Estimated by a model fitted to DFT

Pt₃Sn (111)/TiO₂ (001) (anatase structure) by estimated r2SCAN+rVV10 (remark: this method failed a lab check: a work of adhesion's change between two substrates) → work of separation 0.9 J/m²
La (111)/Ti₂N (111) (anti-rutile type) by estimated r2SCAN+rVV10 (remark: this method has passed no lab check, and failed one on pairs that react) → work of separation 2.2 J/m²
MoN (101̄0) [P6₃mc] grown on Ba₂MgWO₆ (100) [Fm3̄m] by estimated r2SCAN+rVV10 (remark: this method failed a lab check: work of separation) → work of separation 2.2 J/m²
Pnma BaH2(001) on Pnnm CaBr2(100) by estimated r2SCAN+rVV10 → work of separation 0.5 J/m²
I41md TaAs(103) on I41/amd Mo2N(101) by estimated r2SCAN+rVV10 → work of separation 3.5 J/m²
Fm-3m K2Pt(111) on R-3c InF3(0001) by estimated r2SCAN+rVV10 → work of separation 1.1 J/m²
Pm-3m SmRh(111) on F-43m NiMnSb(111) by estimated r2SCAN+rVV10 → work of separation 3.3 J/m²
YP (100) [Fm3̄m] grown on BiCuS₂ (001) [Pnma] by estimated r2SCAN+rVV10 (remark: this method failed a lab check: work of separation) → work of separation 0.9 J/m²
TiTc (111) [Pm3̄m] grown on SrSe (100) [Fm3̄m] by estimated r2SCAN+rVV10 (remark: this method failed a lab check: work of separation) → work of separation 1.2 J/m²
Ce(111) on Ca-ended CaTiO3(010) (orthorhombic perovskite structure) by estimated r2SCAN+rVV10 (remark: this method failed a lab check: a work of adhesion's change between two substrates) → work of separation 1.6 J/m²
VNi₃ (101) [I4/mmm] grown on AgScSe₂ (0001) [P3̄m1] by estimated r2SCAN+rVV10 (remark: this method failed a lab check: work of separation) → work of separation 2.2 J/m²
TaN (101̄0) [P6̄2m] grown on NbRu (110) [P4/mmm] by estimated r2SCAN+rVV10 → work of separation 4.6 J/m²
TiAl₃ (001) [I4/mmm] grown on XeF₄ (102̄) [P2₁/c] by estimated r2SCAN+rVV10 (remark: this method failed a lab check: work of separation) → work of separation 6.4 J/m²
Pb (110) [Fm3̄m] grown on Re (0001) [P6₃/mmc] by estimated r2SCAN+rVV10 → work of separation 2.1 J/m²
Al (111) [Fm3̄m] grown on TiAl (110) [P4/mmm] by estimated r2SCAN+rVV10 → work of separation 2.7 J/m²
Pt (110) [Fm3̄m] grown on Al₂O₃ (011̄2) [R3̄c] by estimated r2SCAN+rVV10 (remark: this method failed a lab check: work of separation) → work of separation 1.5 J/m²